Surrogate-model predictions

* zinc-blende ZnSe, Cl replacing a Se atom paired with a Nb_Zn substitution: ML-predicted HSE06 (remark: shallow levels aren't counted) E(+1/0) − E_VBM 1.81 eV
* CdTe, S_Te–V_Te pair carrying total charge 0, zinc-blende: ML-estimated r2SCAN migration barrier 1.59 eV
* wurtzite AlN in P63mc, nearest-neighbour configuration of Cl substituting for N and W on the Al sublattice: ML-HSE06 (remark: shallow levels aren't counted) ε(+3/+2) referenced to the valence band edge 2.44 eV
* crystalline InGaZnO4, with Ga and Zn ordered in rows, La_In-Zr_In complex: surrogate HSE06 charge-conserving binding energy for La_In(0) + Zr_In(+1) → La_In–Zr_In(+1) 0.15 eV